{"compound": "magnesium cadmium copper arsenide Mg₃CdCu₂As₄", "space_group": "#105", "method": "ML-r²SCAN", "predicted band gap [eV]": 0.0}
{"compound": "Ag₂SiS₃", "space_group": "#36", "method": "ML-r²SCAN", "remark": "without LO-TO splitting", "highest zone-center phonon frequency [cm⁻¹]": 561}
{"compound": "PrPdGeSi", "space_group": "#157", "method": "ML-r²SCAN", "plasma frequency [eV]": 4.3}
{"compound": "BiOI monolayer on a Cd (0001) electrode", "method": "ML-r²SCAN+rVV10", "unrelaxed work of separation [J/m²]": 0.3}